Cd1 F8 Ni1 (space group C2/c, monoclinic) by ML-r²SCAN → K_0 25.3 GPa
Ti₄P₃/diamond(001) metal-semiconductor junction by ML-r²SCAN → energy per unit interface area 3.87 J/m^2
Mg1 S4 Sn1 Sr1 (space group P2₁/m, monoclinic) by ML-r²SCAN → hole eff. mass 1.04 m₀
C2 Sb1 Si1 Zr4(10-10) surface (space group P-6m2, hexagonal) by ML-r²SCAN → work function φ 3.73 eV